Estimates, from a fitted model

Columns: ML-estimated energy gap [eV]; ML-estimated formation enthalpy [eV/atom]; ML-estimated volume per atom [Å³/atom]
Yb0.15Mn0.85O = 2.37 -2.22 11.69
Dy9Ag9S16 [P-42m] = 2.24 -1.51 22.1
Ba2CuMoO6 = 2.03 -2.43 13.32
Ba2NdNbSe6 = 1.10 -1.77 28.2
Cd0.56Zn0.44O = 2.87 -1.50 12.41
RbF0.96Cl0.04 = 9.81 -2.87 23.2
KAl(SeS3)2 = 2.44 -0.62 26.0
Mg0.42Zn0.58Ga2O4 = 4.68 -2.33 10.42
Sn0.8Si0.2B2O3F2 = 5.20 -2.60 10.42
LaHg3Sb3 [P63/mmc] = 0.04 -0.37 28.6
CeAs2Ag2S7 [P21/c] = 1.60 -0.61 22.5
Bi6SnO10 [R-3m] = 2.87 -1.33 15.96
Mg0.69Mn0.31GeN2 = 3.14 -0.66 12.11
K1.54Cu2.62Sn5.38O16 = 2.20 -1.64 12.62
CuSc0.98Ga0.02Se2 = 1.29 -1.26 20.9
RbGaSnS4 = 2.90 -0.95 28.1
Lu2FeCoO6 = 1.51 -2.73 10.77
LaGdS3 = 2.14 -2.39 23.7
CdI1.96Br0.04 = 3.53 -0.71 35.8
RbCu2TeS6 = 1.81 -0.38 23.5
Ca2CuO2Cl1.2Br0.8 = 2.02 -2.35 17.03
KScP2S6 [P-1] = 2.70 -1.09 24.2
SrCuBi2O7 = 1.65 -1.35 13.90
K0.15Na0.85AlB14 = 1.34 -0.16 8.35